Estimates, from a fitted model

# ML-estimated bandgap [eV]; ML-estimated bulk modulus B [GPa]
FeGe4P4 | 0.9 92
CaSr2AlN3 | 2.5 85
Sm0.9Gd0.1NbO4 | 4.8 158
Sr3NbO4F3 [R3] | 4.0 81
Sn1.01Pb0.01Ga0.01Se0.7S0.3 | 0.9 34.1
TlNbSe3 | 0.55 34.1
BaLa2Mn5O14 | 1.6 146
Ba3Se4 | 1.8 35.7
Ge0.78Bi0.22Te | 0.46 35.4
Ba4Se7 | 1.8 34.7
BaLiGd2H9 | 3.0 49.8
PdS0.9Se0.1 | 0.8 116
YbVZn2O6 | 3.1 121
Sr2MgO2Cl2 | 5.6 67
Ag5AsCl2S4 | 2.1 35.5
KTbS4 | 2.4 44.9
NdKZn2Se4 | 2.4 33.0
TlAsO2 | 2.8 24.2
Mg6In4Sn3S18 | 2.4 61
LaV0.7Nb0.3O4 | 3.4 105
Eu0.2Nd0.8InO3 | 3.4 164
Cs2AgBiBr3.29I2.71 | 2.1 21.3
K0.8Na1.2GeIn2Se6 | 2.4 20.0
K6PS5Cl | 3.3 19.6
Eu0.45Pb2.55O4 | 1.8 64
In2AgTe2As | 0.58 42.3
AsCrS3 | 1.1 35.1
Nd3W(FO2)3 | 3.8 126
CaCe2Se4 | 1.9 59
DyAgGeSe4 | 1.7 43.8
In0.85Ga0.15S | 2.0 37.4
CsEuGeS4 | 1.8 24.9